A fitted model's guesses for real and hypothetical materials (not simulated directly):

ML-r2SCAN+rVV10 predicts that Tl2PbZrS4 (C2/c) has an incompressibility K of 50 GPa. ML-r2SCAN+rVV10 with HSE06 band edges gives the CaNb₂O₄(010)/CuGaSe₂(103) heterojunction a conduction band offset ΔE_c (positive if lower in CuGaSe₂) of 1.45 eV. ML-r²SCAN predicts that AmAg(CeO₃)₂ (C2/c) has a binding energy of the electron polaron of 212 meV. ML-r²SCAN predicts that SrZnAl2S5 (P212121) has an estimated minimum direct band gap of 3.68 eV. ML-r2SCAN+rVV10 gives MnTiSe₄ (P2/m) a Poisson's ratio σ of 0.264. ML-r2SCAN+rVV10 predicts that P63/m Ti3Se4(10-10) on Fm-3m HfO2(110) has a shortest distance across the interface of 1.87 Å. ML-r2SCAN+rVV10 gives the ZnGa₂O₄(111)/YGa₂(101̄1) interface a shortest distance across the interface of 2.02 Å. ML-r²SCAN gives Ga4InAu3 (Pmm2) a square root of the mean-square Fermi velocity of 10.2 ×10⁵ m/s. ML-r2SCAN+rVV10 gives In10Te6Se9 (P21/m) an estimated direct-gap volume deformation potential a_V of 0.05 eV. ML-r²SCAN predicts that TiMoTc (Cmmm) has a σ_abs/V for a small spherical nanoparticle in water at λ = 400–700 nm of 8.64 μm²/μm³. ML-r2SCAN+rVV10 predicts that Na₈Pb₃Sn₂S₄ (P1) has a ρ_calc of 4.39 g/cm3. ML-r²SCAN gives LuSF (P4/nmm) an electron effective mass along the c axis of 1.16 m_0. ML-r²SCAN gives Nd₃SbO₇ (Cmcm) a vibrational free energy at 1000 K of -252 meV/atom. ML-r2SCAN+rVV10 predicts that amorphous B42N44H6C8 at 2.928 g/cm³ (remark: a learned potential made the glass; the potential biases the coordination) has a mean coordination number ⟨r⟩ of 3.5. ML-HSE06 gives the (201) surface of NaSbF4 (Pbam) (from the bulk band edges) an electron affinity of 1.94 eV. ML-r²SCAN predicts that CaYZn2Si2 (P-3m1) has a N(E_F) of 0.389 per eV per atom. ML-r2SCAN+U+rVV10 gives KTiI₃ (P3₁21) a Poisson's ratio σ of 0.318. ML-r2SCAN+rVV10 gives SrSn₃Te₄ (Fddd) a valence-band density-of-states effective mass of 0.200 m_0. ML-r²SCAN predicts that CaYbAl₂Au₂ (Pbam) has a reflectance dip wavelength of 547 nm. ML-r2SCAN+U+rVV10 gives magnesium hexafluoroantimonate (MgSb₂F₁₂) (P1̄) a highest lattice vibrational frequency of 728 cm-1. ML-r²SCAN gives Sr2Ir4Zn2Ga (I4/mmm) a dip reflectance of 48.3 %. ML-r2SCAN+rVV10 predicts that CsSCN (Pnma) has a Poisson's ratio σ of 0.314. ML-r2SCAN+rVV10 predicts that the LaRh₂(111)/Ag₃Sn(100) interface has a work function difference (LaRh₂ minus Ag₃Sn) of -1.57 eV. ML-r2SCAN+U shifted to the HSE06 gap predicts that SrTlPoO6 (C2) has a refractive index at 589 nm of 2.25.